Task: estimate the ML-DFT-r2SCAN result for BaHo2As3 (Cmcm).
Answer: bulk elastic modulus 58 GPa

Q: What does ML-r2SCAN+U give for Bi2Cd14Th2O21 (C2/m)?
A: The bulk elastic modulus is 130 GPa.

Q: What does ML-DFT-r2SCAN give for LaCe3Bi2Pd3S5 (F-43m)?
A: The bulk elastic modulus is 70 GPa.

Q: What does ML-DFT-r2SCAN give for Ca2Fe4PtW5C8 (P63mc)?
A: The bulk elastic modulus is 213 GPa.